About these data: all values are estimated by a machine-learned model of the named method and are neither calculated nor measured. Some random noise has been added.

Applied to a monovacancy with one S and two Al substituted in its first shell in germanium, ML-estimated HSE06 gives the overall cluster binding energy (all species neutral, positive when more stable than the fully separated parts) as 3.35 eV.
The ML-estimated HSE06 data give the cumulative binding energy for a complex of one vacancy and three Al and one Bi on adjoining lattice sites in silicon (remark: all defects neutral) as 4.9 eV.
We report the ML-estimated HSE06 binding energy (cost of moving the two defects far apart, all species neutral) for Ge (Fd-3m) with substitutional Y on the Ge site sitting right next to Ni at a site normally held by Ge as 1.6 eV.
For a dopant-vacancy complex of composition MgTe3V in germanium, the total complex binding energy (summed formation energies of the neutral constituents minus that of the neutral cluster) expected from ML-estimated HSE06 is about 8.6 eV.
With the ML-estimated HSE06 functional, the neutral-interstitial binding energy for a monovacancy with four Se substituted in its first shell in silicon after capturing interstitial O works out to 1.01 eV.
The entry for substitutional Re next to Sb on the Ge sublattice in germanium records the ML-estimated HSE06 binding energy (separated minus paired, all defects neutral) as about 0.70 eV.
ML-estimated HSE06 puts the overall cluster binding energy (all species neutral, positive when more stable than the fully separated parts) for a vacancy decorated with one S and two Be on adjacent substitutional sites in silicon at 5.80 eV.
We report the ML-estimated HSE06 pairing energy (isolated neutral defects minus neutral pair, positive if bound) for a complex of W at an interstitial site and Pt at an interstitial site at nearest-neighbour separation in SiGe as 0.8 eV.
Based on ML-estimated HSE06, the total binding energy (fully separated minus clustered, neutral charge states throughout) for a vacant site bordered by one N and three Mg in substitutional positions in Ge is estimated at 3.88 eV.
Using ML-estimated HSE06, we find that the interstitial-to-cluster binding energy for an extra Ti atom between lattice sites bound to a vacancy whose nearest neighbours include two In in Si (remark: all defects neutral) is 1.9 eV.
In the case of Br substituting for Si paired with a single C atom replacing Ge at nearest-neighbour distance in SiGe, ordered as zinc blende (the real alloy is random), the binding energy (drop in energy from two distant neutral defects to one neutral pair) from ML-estimated HSE06 is 1.3 eV.
Next is an interstitial B atom and the C_i defect on neighbouring sites in SiGe, ordered as zinc blende (the real alloy is random), where ML-estimated HSE06 puts the neutral-state binding energy at about 2.8 eV.
